Machine-learning estimates, not calculations

2H-tungsten(IV) selenide [P63/mmc], La_W–As_W complex by surrogate DFT-HSE06 => complex binding energy (> 0 is attractive) for As_W^× + La_W^× -> (As_W-La_W)^× 0.89 eV
β-gallium sesquioxide [C2/m], Zr_Ga–Cd_Ga complex by ML-DFT-HSE06 => complex binding energy (> 0 is attractive) for E_F at midgap 0.54 eV
monoclinic hafnium(IV) oxide [P21/c], Y_Hf–Cd_Hf complex by surrogate DFT-HSE06 => complex binding energy (> 0 is attractive) for Cd_Hf^× + Y_Hf′ -> (Cd_Hf-Y_Hf)′ 0.51 eV
monoclinic zirconium(IV) oxide, Fe_i–As_O complex by estimated DFT-HSE06 => complex binding energy (> 0 is attractive) for As_O^••• + Fe_i^•• -> (As_O-Fe_i)^••••• -0.09 eV